These calculated values have been blurred a little, so none is exact.

Estimated conduction band offset ΔE_c (positive if lower in In0.0625Al0.9375P0.9375Sb0.0625) for the In0.0625Al0.9375P0.9375Sb0.0625/Ge heterojunction grown on Ge(110) (remark: this method failed a lab check: barrier for electrons) (approximate HSE06+SOC): about 0.10 eV.
Here the E_b (positive if bound) for neutral pair from neutral constituents for a substitutional As atom paired with a substitutional In atom in diamond-cubic Ge (#227) is given by approximate HSE06 as about 1.83 eV.
We report the approximate HSE06 ΔE_seg (Si0.25Ge0.75 bulk → interface) for Br as an interstitial at the interface of Ge on Si0.25Ge0.75(001) (1.59×10¹⁴ per cm²) (remark: the alloy is an ordered stand-in) as -0.15 eV.
The approximate r²SCAN value of the ΔE_seg (InP bulk → interface) for Cd in place of Ga or In at the interface of In0.5Ga0.5As on InP(001) (0.72×10¹⁴ per cm²) is -0.19 eV.
Note that the approximate r²SCAN E_b (positive if bound) for (F_O-Y_Hf)[0] from F_O[+1] + Y_Hf[-1] for a F-on-O substitution paired with an Y-on-Hf substitution in tetragonal HfSiO4 (#141) is about 0.7 eV.
With approximate r2SCAN+rVV10 with HSE06 band edges, the valence band offset ΔE_v (positive if lower in Mo0.5W0.5S2) for Mo0.5W0.5S2 on WTe2 (remark: this method failed a lab check: barrier for holes) is about 0.87 eV.
Question: For Sc_Al, Sc_Ga or Sc_In at the In0.5Al0.5P/In0.5Ga0.5P(001) interface (1.55×10¹⁴ cm⁻²), what is the ΔE_seg (In0.5Al0.5P bulk → interface) in approximate HSE06? Answer: about -0.06 eV.
The approximate r2SCAN+rVV10 with HSE06 band edges result for the valence band offset ΔE_v (positive if lower in MoSe2) of the 2D heterostructure MoSe2/GaS (remark: this method failed a lab check: barrier for holes) is -1.12 eV.
System: vacancy-assisted diffusion of substitutional Zr on Ti sites in hcp Ti; functional: approximate r²SCAN; energy required to form a vacancy: about 2.2 eV.
We consider the junction between the In0.5Ga0.5P layer and the underlying (001)-oriented GaAs, for which the approximate r²SCAN valence band offset ΔE_v (positive if lower in GaAs) is -0.3 eV.
Entry for N on O's site next to Nb on Sn's site in rutile SnO2 (P42/mnm): approximate HSE06 metastable (+3/+2) CTL below the CBM = 1.7 eV.
With the approximate PBE0 functional, the E_b (positive if bound) for (Nb_Zr-Si_Zr)[+2] from Nb_Zr[+1] + Si_Zr[+1] for a Nb-on-Zr substitution paired with a Si-on-Zr substitution in monoclinic ZrO2 (#14) works out to 0.01 eV.
Note that the approximate HSE06 E_b (positive if bound) for neutral pair from neutral constituents for B on Si's site next to Cl on C's site in 4H-SiC (P63mc) is 4.98 eV.
Approximate HSE06 | a substitutional Ge impurity (Al or Ga site) at the Al0.25Ga0.75As/GaAs(001) interface (1.56×10¹⁴ cm⁻²) | ΔE_seg (Al0.25Ga0.75As bulk → interface) | about -0.1 eV
Evaluating the migration barrier E_m in the [0 1 0] direction for Mn migration by the interstitial mechanism in Ga2O3 (C2/m, β-phase, charge +3, unpaired electrons: 4) with approximate HSE06 gives 0.6 eV.
